Calculated results with some random noise added

Crystal	Space group	System	Theory	Three-dimensional migration energy [eV]
zinc-blende BAs	F-43m, no. 216	migration of the Zr interstitial, q = 0	approximate DFT (r2SCAN)	2.31